Calculated results with some random noise added

Calculations on interstitial Ag, q = +1 in θ-Al2O3 with approximate r2SCAN (remark: The lowest form's or the saddle's largest moves, in the smaller cell and then in HSE06, add up to over 0.8 Å, so HSE06's value is less sure) yield a rate-limiting migration barrier (along [0 1 0]) of 0.05 eV.